Source of all values: a machine-learned model estimating the named method's output, not calculations or measurements. Some random noise has been added.

The relaxed film-substrate work of separation obtained with ML-predicted DFT (r2SCAN) for Sb(0001) bonded to monazite-type LaPO4(010) with 12.4 atoms/nm² of S in between (remark: not checked against measurements) is about 0.04 J m-2.
The entry for a layer of Al(111) on a substrate of B-terminated aluminium diboride-type AlB2(0001) with 8.6 atoms/nm² of Cl sandwiched between them (remark: not checked against measurements) records the ML-predicted DFT (r2SCAN) relaxed separation energy per unit area as 0.6 J m-2.
With the ML-predicted DFT (r2SCAN) functional, the relaxed interfacial work of separation for a film of Ru(0001) on zircon-type YVO4(100) with 0.21 ML of S at the interface (remark: not checked against measurements) works out to 0.06 J m-2.
Our ML-predicted r2SCAN+rVV10 estimate of the relaxed separation work for bixbyite-type Sc2O3(110) coated with Au(111), with 9.5 atoms/nm² of O at the boundary (remark: this method failed a lab check: a work of adhesion's change between two substrates) is 1.4 J m-2.
In the ML-predicted r2SCAN+rVV10 description of the Co(0001)/wolframite-type MgWO4(010) stack with 5.8e14 S atoms per square centimetre between the layers (remark: this method failed a lab check: a work of adhesion's change between two substrates), the relaxed adhesion energy (work per area to split the interface, minimized over which surface keeps the impurity) is about 0.42 J m-2.
Note that the ML-predicted DFT (r2SCAN) relaxed work of separation (impurity left on the energetically preferred surface) for NiAl(110)/WSi-terminated W5Si3-type W5Si3(110) with an amount of F equivalent to 0.58 ML between film and substrate (remark: not checked against measurements) is 0.3 J m-2.
We consider an interface holding 5.4e14 atoms/cm² of O between Pb(111) and V-terminated 211 MAX-type V2AlC(0001) (remark: this method has passed no lab check, and failed one on pairs that react), for which the ML-predicted r2SCAN+rVV10 relaxed adhesion energy (work per area to split the interface, minimized over which surface keeps the impurity) is 1.05 J m-2.
